The following values are all machine-learning estimates of the named functional's results, rather than calculations or measurements. Some random noise has been added.

Our ML-estimated r2SCAN estimate of the segregation energy (dopant energy at the best interface site minus that inside the semiconductor) for an interface between Lu3Si5 (AlB2 type with ordered vacancies) and Ge(111) containing the Au interstitial (remark: an idealized interface) is -2.8 eV.
Using ML-estimated HSE06, we find that the pair binding energy (neutral charge states, negative if unbound) for Re substituting for Si next to As substituting for Si in SiGe (F-43m) is 0.77 eV.
The neutral complex binding energy that ML-estimated HSE06 assigns to Mn on the Zr sublattice and a single Ga atom replacing Zr on neighbouring sites in monoclinic ZrO2 is 0.9 eV.
Method: ML-estimated HSE06; property: pair binding energy (energy of the isolated neutral defects minus that of the neutral pair); structure: a pair of adjacent defects in HfSiO4 comprising an extra Pt atom between lattice sites and the Si vacancy; value: about 9.98 eV.
Within the ML-estimated r2SCAN approximation, the segregation energy per atom (most stable interface position minus a position inside the semiconductor) for Au at an interstitial site at the interface between Zn (hcp) and Si(110) (remark: an idealized interface) takes the value about -3.06 eV.
With the ML-estimated HSE06 functional, the pair stabilization energy (energy saved by combining two neutral defects into a neutral complex) for Sc at an interstitial site as a nearest neighbour of one In atom in place of a host Si atom in SiGe, ordered as zinc blende (the real alloy is random) works out to 1.9 eV.
Note that the ML-estimated HSE06 neutral complex binding energy for Mn occupying one Si site adjacent to substitutional W on the Si site in silicon is 1.8 eV.
In the case of an overlayer of Zn(0001) on β-NaFeO2-type LiGaO2(100) with 1.4e15 atoms/cm² of Mn at the buried interface (remark: not checked against measurements), the relaxed separation work from ML-estimated r2SCAN is about 2.56 J/m².
The ML-estimated r2SCAN data give the best-site segregation energy for one Li atom in an interstitial position at the ScSi/Si(111) interface (remark: an idealized interface) as about -0.5 eV.
For ZrC(001) (rock salt structure) coated with W(110), with 13.6 atoms/nm² of C at the boundary (remark: not checked against measurements), the work of separation (relaxed, with the impurity staying on whichever surface gives the lower energy) at the ML-estimated r2SCAN level of theory is about 2.86 J/m2.
